Output of a DFT surrogate for materials that may not exist

ML-DD-r²SCANH with spin-orbit coupling run on Sn2AsS10 [P21212] finished: estimated band gap = 2.8 eV
ML-HSEsol run on SrZnS₂ [Pmn2₁] finished: estimated band gap = 2.8 eV
ML-GW (G₀W₀@r²SCAN) run on CdAlGaSnP4 [I-4] finished: estimated band gap = 2.2 eV
ML-HSE06 hybrid DFT run on BaAgGaF6 [P312] finished: estimated band gap = 4.9 eV
ML-GW (G₀W₀@r²SCAN) run on Ba₂PaAmO₆ [R3̄m] finished: estimated band gap = 2.4 eV
ML-HSE06 hybrid DFT run on Cs3KAg3Hg2F10 [P-3m1] finished: estimated band gap = 0.0 eV
ML-HSE06 hybrid DFT run on Sr₂CaCdI₈ [P2₁2₁2₁] finished: estimated band gap = 3.7 eV
ML-HSE06 hybrid DFT run on SrMn3(P2O7)2 [P21/c] finished: estimated band gap = 5.3 eV
ML-HSE06 hybrid DFT run on CoInCu [C2] finished: estimated band gap = 0.0 eV
ML-HSE06 hybrid DFT run on La₃Gd₂Lu₃As₆O₂₇ [P1̄] finished: estimated band gap = 5.9 eV
ML-GW (G₀W₀@r²SCAN) run on TiThO₄ [Pba2] finished: estimated band gap = 5.0 eV
ML-HSE06 hybrid DFT run on Ca₄Cd₂As₂S₃ [C2/c] finished: estimated band gap = 1.8 eV
ML-HSE06 hybrid DFT run on Sr2TlSnP2F17 [P-1] finished: estimated band gap = 6.6 eV
ML-HSE06 hybrid DFT run on RhV₂Se₄ [C2/m] finished: estimated band gap = 0.0 eV
ML-G0W0 with spin-orbit coupling run on YIn₃O₃F₄ [P2₁/c] finished: estimated band gap = 3.7 eV
ML-HSE06+D3 run on (NO)(PF6) [Cm] finished: estimated band gap = 4.7 eV
ML-HSE06 hybrid DFT run on Li₇Nb₇WO₂₄ [R3] finished: estimated band gap = 4.8 eV
ML-HSE06 hybrid DFT run on zinc cyanamide [P4₁22] finished: estimated band gap = 4.3 eV
ML-HSE06 hybrid DFT run on K3Mo2N5 [P321] finished: estimated band gap = 2.3 eV
ML-DD-r²SCANH with spin-orbit coupling run on PbLa2O5 [Pnma] finished: estimated band gap = 3.5 eV
ML-HSE06 hybrid DFT run on LiNdCu2O4 [P4/mmm] (remark: 4f levels left out) finished: estimated band gap = 2.2 eV
ML-HSE06 hybrid DFT run on Cs₂AgErBr₆ [Fm3̄m] (remark: 4f levels left out) finished: estimated band gap = 4.6 eV
ML-HSE06 hybrid DFT run on Cs₃GaAs₂ [P2₁/c] finished: estimated band gap = 1.5 eV
ML-HSE06 hybrid DFT run on Zn8H11ClN4S [P-1] finished: estimated band gap = 3.4 eV